formula & space group & theory & result \\
\hline
C6H8ClCuO2 & C2/c & ML-r2SCAN+rVV10 & density-of-states mass of conduction electrons 5.5 m_0 \\
NaZr5Sc5W12O35 & P63/mmc & ML-DFT-r2SCAN & cohesive energy of the solid 6.87 eV atom⁻¹ \\